About these data: all values are estimated by a machine-learned model of the named method and are neither calculated nor measured. Some random noise has been added.

In the case of La at a site normally held by Ge and a single Ba atom replacing Ge in adjacent positions in the SiGe, ordered as zinc blende (the real alloy is random) lattice, the pair binding energy (energy of the isolated neutral defects minus that of the neutral pair) from ML-predicted HSE06 is 1.6 eV.
Property: interstitial binding energy (relative to the existing neutral cluster and a distant neutral interstitial, positive if bound); system: an extra Pt atom between lattice sites added to a monovacancy with one S substituted in its first shell in Ge (Fd-3m); ML-predicted HSE06 value: 3.3 eV.
Checked the ML-predicted HSE06 neutral-state binding energy for substitutional Zr on the Si site paired with Ba occupying one Si site at nearest-neighbour distance in SiGe and got 0.99 eV.
ML-predicted HSE06 puts the neutral-pair binding energy for the nearest-neighbour pair of a single Ca atom replacing Ge and a single Pd interstitial in germanium at 1.66 eV.
The value we adopt for the ML-predicted HSE06 pair binding energy (neutral charge states, negative if unbound) of substitutional Ta on the Ge site and a single Fe interstitial on neighbouring sites in germanium is 1.7 eV.
This section concerns the nearest-neighbour pair of Pd on the Ti sublattice and an interstitial C atom in TiO2 (I41/amd), whose pairing energy (isolated neutral defects minus neutral pair, positive if bound) in ML-predicted HSE06 is about 1.8 eV.
Method: ML-predicted HSE06; property: defect-pair binding energy; structure: a defect pair in In0.5Ga0.5As, with In and Ga in alternate (001) planes (the real alloy is mostly random) with the Sc-on-In substitution next to C on the Ga sublattice (remark: all defects neutral); value: about 0.4 eV.
Applied to silicon containing the Cu-on-Si substitution and one O atom in an interstitial position as nearest neighbours, ML-predicted HSE06 gives the pair binding energy (neutral charge states, negative if unbound) as 0.6 eV.
ML-predicted HSE06 predicts the pairing energy (isolated neutral defects minus neutral pair, positive if bound) for a single Ge atom replacing Cu in the first coordination shell of the H_O substitutional defect in Cu2O (Pn-3m) to be 1.40 eV.
The ML-predicted HSE06 value of the pair binding energy (energy of the isolated neutral defects minus that of the neutral pair) for a single F interstitial in the first coordination shell of Hf occupying one Be site in wurtzite BeO is about 7.9 eV.
Based on ML-predicted HSE06, the defect-defect binding energy for the nearest-neighbour pair of a substitutional Sn atom and substitutional F in Ge (Fd-3m) (remark: all defects neutral) is estimated at 0.6 eV.
The entry for the RuAl(110)/ζ-Fe2N-type Mo2C(111) interface after the addition of C at a coverage of 0.21 ML (remark: not checked against measurements) records the ML-predicted r2SCAN separation energy per unit area (after relaxation, impurity kept on the side that minimizes the energy) as about 3.2 J/m².
In the case of the complex formed when the Sc_i defect joins a cluster of one Ge substituted next to a vacancy in silicon, the interstitial trapping energy (energy before capture minus energy after, neutral charge states throughout) from ML-predicted HSE06 is 3.4 eV.
In this work, the neutral complex binding energy for the 1NN complex of Ni on the La sublattice with Si on the O sublattice in La2O3 at the ML-predicted HSE06 level is 3.1 eV.
